Values estimated by a neural network for possibly hypothetical materials (not calculations)

With ML-r2SCAN meta-GGA, we obtain for Dy4Fe3Pt6Rh3O [C2] an E_f of -1.00 eV/atom.
Calculations on Sb54As33Ge13 glass with ML-r2SCAN meta-GGA (remark: a learned potential made the glass) yield a static relative permittivity εr of 31.2.
Calculations on V(Cr) migration in cubic In2Cr6O [Fm-3m, cubic] (path: the easiest) with ML-r²SCAN on a learned potential's paths yield a migration barrier of 1.01 eV.
Calculations on La(111) on top of BaO-terminated cubic perovskite-structured BaSnO3(001) with ML-r²SCAN+rVV10 with HSE06 band edges yield an n-type barrier height of -0.71 eV.